CuSr2Te3 (space group Immm), strontium vacancy diffusion, ion charge: 2, path: the easiest; ML-r2SCAN on a learned potential's paths; migration barrier 0.89 eV
Al5Mn2Hf (space group I4/mmm); ML-PBEsol; shear modulus 94 GPa
Al2MgO4 (space group R3m), vacant oxygen site; ML-HSE06 (remark: further charges may be stable); transition level above valence band (+1/0) 3.96 eV
amorphous Sb40Si25Se23Te12; ML-r2SCAN+D3 (remark: a learned potential made the glass); predicted gap without tail states 1.17 eV
Fddd TiSi2(010) on Fm-3m CdF2(110); ML-r2SCAN+rVV10 with HSE06 band edges (remark: this method failed a lab check); electron barrier 0.17 eV
interface between TaMoN and AlGaN2(0001); ML-r2SCAN with HSE06 band edges (remark: this method failed a lab check); electron barrier 1.39 eV
AuPd3Si6 (space group R-3m), single Au ↔ Si site swap, charge: 0; ML-r2SCAN; energy to exchange two nearby atoms 0.81 eV
Na6FeO4 (space group Cmc21); ML-r2SCAN+U; hole mass 22.8 m_e